Surrogate-model predictions

Within estimated HSE, S on O's site next to interstitial H in HfO2 [Pca21] is found to have a binding energy (S(O)²⁺ + Hᵢ⁺ ⇌ (S(O)-Hᵢ)³⁺, energy released on pairing) of -0.02 eV. Within ML-HSE, Mn on C's site next to interstitial F in 4H-SiC is found to have a binding energy (Mn(C)⁺ + Fᵢ⁻ ⇌ (Mn(C)-Fᵢ)⁰, energy released on pairing) of 1.49 eV. A molybdenum–titanium defect pair (Mo(Zr)–Ti(Zr)) in monoclinic ZrO₂ was studied in surrogate HSE (remark: shallow levels aren't counted), where its E(-/2-) - E_VBM equals 4.67 eV. Within ML-HSE, a lanthanum–nickel defect pair (La(Al)–Niᵢ) in α-Al₂O₃ [R-3c, rhombohedral] is found to have a binding energy (La(Al)⁰ + Niᵢ³⁺ ⇌ (La(Al)-Niᵢ)³⁺, energy released on pairing) of 0.56 eV. Within ML-HSE, a scandium–tellurium defect pair (Sc(Ga)–Te(N)) in GaN is found to have a binding energy (neutral defects, energy released on pairing) of 0.1 eV. Within estimated r²SCAN, Luᵢ migration in anatase TiO₂ (charge state +3) is found to have a migration barrier of 1.56 eV. An iron–iron defect pair (Fe(Si)–Fe(Si)) in alpha-quartz SiO₂ [P3₂21, trigonal] was studied in ML-estimated HSE, where its binding energy (Fe(Si)⁻ + Fe(Si)⁰ ⇌ (Fe(Si)-Fe(Si))⁻, energy released on pairing) equals 0.58 eV. Within estimated HSE, Fe on Ga's site next to Y on Ga's site in β-Ga2O3 [C2/m] is found to have a binding energy (Fe(Ga)⁰ + Y(Ga)⁰ ⇌ (Fe(Ga)-Y(Ga))⁰, energy released on pairing) of 0.06 eV. A silver–tin defect pair (Ag(Al)–Sn(Al)) in AlN was studied in estimated HSE, where its binding energy (Ag(Al)⁻ + Sn(Al)⁺ ⇌ (Ag(Al)-Sn(Al))⁰, energy released on pairing) equals 0.63 eV. An aluminum–tungsten defect pair (Al(Hf)–W(Hf)) in HfZrO₄ [Pc, monoclinic] (ordered alloy) was studied in ML-HSE, where its binding energy (Fermi energy at the conduction band edge, energy released on pairing) equals -0.28 eV. A nitrogen–zinc defect pair (N(Ge)–Zn(Ge)) in Ge was studied in ML-HSE, where its binding energy (Fermi energy at the valence band edge, energy released on pairing) equals 1.41 eV. A tin–sodium defect pair (Sn(In)–Naᵢ) in bixbyite In₂O₃ [Ia-3, cubic] was studied in ML-predicted HSE, where its binding energy (neutral defects, energy released on pairing) equals -0.34 eV.